Learned estimates of DFT results for possibly hypothetical materials (not first-principles results).

AlInSi2S6 [R3] | ML-r2SCAN and r2SCAN+rVV10 | static dielectric constant 10.1
MoAl2NbBa4S12 [C2] | ML-HSE06 | estimated band gap 1.08 eV
MoMnLi3Br6Cl3 [P-1] | ML-r2SCAN+U | estimated band gap 1.65 eV
Mg9Zr5Al3Ge2C3 [P-3m1], (0001) surface | ML-r2SCAN | work function 3.86 eV
Ta(110) on a LiAlO2(100) (γ-LiAlO2 type) substrate | ML-r2SCAN+rVV10 (remark: this method failed a lab check) | work of separation 1.10 J/m²
ZnO(11-20) (P63mc) on top of AgGaS2(101) (I-42d) | ML-r2SCAN+rVV10 with HSE06 band edges | valence offset (film less substrate) -1.13 eV
amorphous Al45Ca27Zr24Pd4 oxide | ML-r2SCAN+rVV10 (remark: a learned potential made the glass) | Young's modulus 109 GPa
K4GeO4 [P-1], oxygen self-interstitial | ML-r2SCAN with HSE06 band edges (remark: further charges may be stable) | transition level above valence band (+1/0) 0.65 eV
amorphous Si22S78 | ML-r2SCAN+rVV10 (remark: a learned potential made the glass) | Young's modulus 10.6 GPa
RhO2/6H-SiC(000-1) contact | ML-r2SCAN with HSE06 band edges (remark: this method failed a lab check) | electron barrier 1.98 eV
MgAu2Ca6 [P-31m] | ML-r2SCAN | shear modulus 10.4 GPa
MoV2O8 [Cm], vanadium–molybdenum anti-site defect pair, charge: 0 | ML-r2SCAN | energy to exchange two nearby atoms 0.10 eV
Ca15Sr5Te8As8 [Cm] | ML-r2SCAN+rVV10 | electron effective mass 0.70 electron masses
TiTe2/1L SnS contact | ML-r2SCAN+rVV10 with HSE06 band edges (remark: this method failed a lab check) | electron barrier 1.72 eV
Ag, (100)-oriented surface | ML-r2SCAN | adsorption energy of H2O by r2SCAN -0.25 eV
InAs/In0.75Al0.25As0.875Sb0.125 interface (substrate: ZnTe(001)) | ML-HSE06 with spin–orbit coupling (remark: this method failed a lab check) | electron barrier from the first layer into the second 0.33 eV
Mg0.375Cd0.625Te/CdTe0.75Se0.25 interface (substrate: CdSe0.25Te0.75(110)) | ML-HSE06 with spin–orbit coupling (remark: this method failed a lab check) | hole barrier from the first layer into the second -0.10 eV
Ag6Al3La2Na4O10 [C2/m], (20-3)-oriented surface | ML-r2SCAN | work function 3.25 eV
Ag4Ta3 [I4/mmm], (103)-oriented surface | ML-r2SCAN | work function 4.25 eV
a-Ga16La34Te50 | ML-r2SCAN+rVV10 (remark: a learned potential made the glass) | formation energy -1.12 eV/atom
a-Al0.62B0.23Ca0.15O1.425 | ML-r2SCAN+rVV10 (remark: a learned potential made the glass) | Young's modulus 101 GPa
Cu2HfTe2Se [C2/m], La on Se's site | ML-HSE06 (remark: further charges may be stable) | transition level above valence band (0/-1) 0.53 eV
SnF4(001) (I4/mmm) on top of BaMg2Bi2(0001) (P-3m1) | ML-r2SCAN+rVV10 (remark: this method failed a lab check) | work of separation 1.29 J/m²
AgPt9CsGeAs2 [Amm2] | ML-r2SCAN | phonon-limited resistivity at 300 K 36.2 μΩ cm